Surrogate-model predictions for materials that may not exist

According to ML-r²SCAN, SrSc2Si3O10 (space group P21/m) (at 300 K) has an anharmonic linewidth/frequency (heat-capacity-weighted, %) of 1.45.
According to ML-r²SCAN, orthorhombic Zr8Co3Cu (space group C222) has a color coordinate L* of 81.6.